Q: What does ML-r2SCAN+rVV10 give for Li(110) on CeO2(110) (fluorite structure) (remark: this method failed a lab check)?
A: The work of separation is 2.32 J m-2.

Q: What does ML-r2SCAN+rVV10 give for Pt (111)/BN (0001) (layered boron nitride type) (remark: this method failed a lab check)?
A: The work of separation is 0.56 J m-2.

Q: What does ML-r2SCAN+rVV10 give for Ir (001)/rock salt-type NbC (110) (remark: this method failed a lab check)?
A: The work of separation is 5.27 J m-2.

Task: estimate the ML-r2SCAN+rVV10 result for Os (0001)/berlinite-type AlPO₄ (101̄2) (remark: this method failed a lab check).
Answer: work of separation 0.97 J m-2